ML-r²SCAN+rVV10 with HSE06 band edges predicts that Ima2 Ca2Al2O5(110) on P63/mmc BN(0001) has a band offset VBM(Ca$_{2}$Al$_{2}$O$_{5}$) − VBM(BN) of 1.82 eV.
ML-r²SCAN+rVV10 with HSE06 band edges predicts that F-43m ZnTe(110) on Fm-3m ThO2(111) has a band offset VBM(ZnTe) − VBM(ThO$_{2}$) of 2.46 eV.
ML-r²SCAN+rVV10 with HSE06 band edges predicts that a NdB$_{3}$O$_{6}$(10$\bar{1}$) [C2/c]/As$_{2}$Se$_{3}$(010) [P2$_{1}$/c] stack (remark: 4f levels left out) has a band offset VBM(NdB$_{3}$O$_{6}$) − VBM(As$_{2}$Se$_{3}$) of -2.03 eV.
ML-r²SCAN+rVV10 with HSE06 band edges predicts that Fm-3m AgCl(100) on C2/c Bi2Se3O10(100) has a band offset VBM(AgCl) − VBM(Bi$_{2}$Se$_{3}$O$_{10}$) of 2.56 eV.
ML-r²SCAN+rVV10 with HSE06 band edges predicts that an AlTaO$_{4}$(010) [Pbcn]/ZnGa$_{2}$O$_{4}$(111) [Fd$\bar{3}$m] stack has a band offset VBM(AlTaO$_{4}$) − VBM(ZnGa$_{2}$O$_{4}$) of -0.35 eV.
ML-r²SCAN+rVV10 with HSE06 band edges predicts that a LaAlO$_{3}$(110) [Pm$\bar{3}$m]/Ge(110) [Fd$\bar{3}$m] stack has a band offset VBM(LaAlO$_{3}$) − VBM(Ge) of -4.19 eV.
ML-r²SCAN+rVV10 with HSE06 band edges predicts that a SrN$_{6}$(113) [Fddd]/Zr$_{3}$GeO$_{8}$(001) [I$\bar{4}$2m] stack has a band offset VBM(SrN$_{6}$) − VBM(Zr$_{3}$GeO$_{8}$) of 1.07 eV.
ML-r²SCAN+rVV10 with HSE06 band edges gives a SrZrN$_{2}$(10$\bar{1}$4) [R$\bar{3}$m]/ZnP$_{2}$(001) [P4$_{3}$2$_{1}$2] stack a band offset VBM(SrZrN$_{2}$) − VBM(ZnP$_{2}$) of 0.02 eV.